| formula | space group | system | method | result |
|---|---|---|---|---|
| BaF₂(110)/InGaP₂(100) [zincblende (110)] heterojunction | - | - | ML-r²SCAN+rVV10 with HSE06 band edges | valence band step from InGaP₂ to BaF₂ -5.24 eV |
| NaLaSiS₄ | P2₁, No. 4 | (001)-oriented surface, from the bulk band edges | ML-HSE06 | ionization potential 5.54 eV |